Machine-learning estimates, not calculations

According to ML-estimated r²SCAN+rVV10, the Pm$\bar{3}$m TbHg(111)/Cmcm CaTi$_2$O$_4$(001) interface has an interfacial work of separation of 2.06 J/m^2.
At the ML-estimated r²SCAN+rVV10 level, Fm-3m Al(100) on I-4 Ni3P(110) shows an interfacial work of separation of 2.86 J/m^2.
At the ML-estimated r²SCAN+rVV10 level, the I4/mcm Hf$_2$Si(211)/Pm$\bar{3}$m TiTc(110) interface shows an interfacial work of separation of 4.6 J/m^2.
According to ML-estimated r²SCAN+rVV10, the Cmcm LaRh(010)/P4/mbm V$_3$B$_2$(110) interface has an interfacial work of separation of 2.86 J/m^2.
According to ML-estimated r²SCAN+rVV10, Fd-3m HfW2(100) on Pm-3m HoHg(110) has an interfacial work of separation of 3.44 J/m^2.
According to ML-estimated r²SCAN+rVV10, Pm-3m MgPd(110) on Cmcm AgCuS(100) (remark: this method failed a lab check: work of separation) has an interfacial work of separation of 1.53 J/m^2.
According to ML-estimated r²SCAN+rVV10, the Fm$\bar{3}$m Ar(110)/P2/c GdTaO$_4$(001) interface has an interfacial work of separation of 0.16 J/m^2.
At the ML-estimated r²SCAN+rVV10 level, the Pm$\bar{3}$m TbMg(100)/Ibam SiS$_2$(010) interface (remark: this method failed a lab check: work of separation) shows an interfacial work of separation of 2.35 J/m^2.
At the ML-estimated r²SCAN+rVV10 level, CuAu(101) on Nb2O5(110) (B-type pentoxide structure) (remark: this method failed a lab check: a work of adhesion's change between two substrates) shows an interfacial work of separation of 0.78 J/m^2.
According to ML-estimated r²SCAN+rVV10, I-42m NiSi3P4(101) on C2/c BiO2(100) has an interfacial work of separation of 2.69 J/m^2.
According to ML-estimated r²SCAN+rVV10, Fm-3m ErAs(100) on Pnma LaInO3(100) (remark: this method failed a lab check: work of separation) has an interfacial work of separation of 1.19 J/m^2.
According to ML-estimated r²SCAN+rVV10, Fm-3m PaAs(100) on Fm-3m Co2FeAl(111) has an interfacial work of separation of 4.11 J/m^2.
According to ML-estimated r²SCAN+rVV10, the Immm CsS(011)/P3$_1$21 GeO$_2$(10$\bar{1}$0) interface has an interfacial work of separation of 0.77 J/m^2.
At the ML-estimated r²SCAN+rVV10 level, the Pm$\bar{3}$m MgPd(110)/P6$_3$/mmc Mg(0001) interface shows an interfacial work of separation of 1.86 J/m^2.
According to ML-estimated r²SCAN+rVV10, the Pnma Co$_2$Si(101)/Cmcm TiSi$_2$(001) interface has an interfacial work of separation of 4.31 J/m^2.
At the ML-estimated r²SCAN+rVV10 level, the R$\bar{3}$c Zr$_3$O(0001)/R$\bar{3}$m Sb$_2$Te$_3$(0001) interface (remark: this method failed a lab check: work of separation) shows an interfacial work of separation of 2.39 J/m^2.
According to ML-estimated r²SCAN+rVV10, the R$\bar{3}$m HgIn(11$\bar{2}$0)/R$\bar{3}$m PtCoO$_2$(0001) interface has an interfacial work of separation of 3.24 J/m^2.
According to ML-estimated r²SCAN+rVV10, the P6/mmm YB$_2$(10$\bar{1}$1)/I4/m Nb$_4$N$_5$(001) interface has an interfacial work of separation of 2.48 J/m^2.
According to ML-estimated r²SCAN+rVV10, the P6$_3$/mmc Be(0001)/P6$_3$/m Nb$_3$Se$_4$(10$\bar{1}$0) interface has an interfacial work of separation of 1.51 J/m^2.
According to ML-estimated r²SCAN+rVV10, the Fd$\bar{3}$m ZrW$_2$(111)/Pnma GdAlO$_3$(110) interface (remark: this method failed a lab check: work of separation) has an interfacial work of separation of 2.49 J/m^2.
According to ML-estimated r²SCAN+rVV10, the F$\bar{4}$3m BN(110)/R$\bar{3}$m B$_6$O(01$\bar{1}$2) interface has an interfacial work of separation of 1.8 J/m^2.
At the ML-estimated r²SCAN+rVV10 level, the P6$_3$/mmc Hf(10$\bar{1}$0)/F$\bar{4}$3m ZnTe(110) interface (remark: this method failed a lab check: work of separation) shows an interfacial work of separation of 1.95 J/m^2.
At the ML-estimated r²SCAN+rVV10 level, the Fm$\bar{3}$m HoS(100)/P4/mmm NbRu(110) interface shows an interfacial work of separation of 2.39 J/m^2.
At the ML-estimated r²SCAN+rVV10 level, Au(111) in contact with Ti-terminated orthorhombic perovskite-type CaTiO$_3$(010) (remark: this method failed a lab check: a work of adhesion's change between two substrates) shows an interfacial work of separation of 0.81 J/m^2.
At the ML-estimated r²SCAN+rVV10 level, P42/mnm GeO2(110) on Cmcm NaAlF4(010) shows an interfacial work of separation of 0.37 J/m^2.
According to ML-estimated r²SCAN+rVV10, I-42m Cu2ZnGeS4(001) on Pnma Sr3SiO(010) has an interfacial work of separation of 1.41 J/m^2.
According to ML-estimated r²SCAN+rVV10, the P6$_4$22 TaSi$_2$(10$\bar{1}$0)/P6$_3$/mmc Ru(10$\bar{1}$1) interface has an interfacial work of separation of 5.02 J/m^2.
At the ML-estimated r²SCAN+rVV10 level, the P4/nmm InBi(102)/R$\bar{3}$m Sr$_2$NI(10$\bar{1}$4) interface (remark: this method failed a lab check: work of separation) shows an interfacial work of separation of 0.64 J/m^2.
At the ML-estimated r²SCAN+rVV10 level, the Pm$\bar{3}$m ScPd$_3$(111)/Pm$\bar{3}$m SrHg(100) interface shows an interfacial work of separation of 2.22 J/m^2.
At the ML-estimated r²SCAN+rVV10 level, the P$\bar{6}$2m TaN(10$\bar{1}$0)/Pm$\bar{3}$m TbHg(110) interface shows an interfacial work of separation of 3.5 J/m^2.
According to ML-estimated r²SCAN+rVV10, the R$\bar{3}$m Ca$_2$AsI(10$\bar{1}$1)/P6$_3$/mmc BaAgP(0001) interface has an interfacial work of separation of 0.84 J/m^2.
According to ML-estimated r²SCAN+rVV10, the P4/mmm TiAl(101)/Fm$\bar{3}$m LiI(111) interface (remark: this method failed a lab check: work of separation) has an interfacial work of separation of 0.61 J/m^2.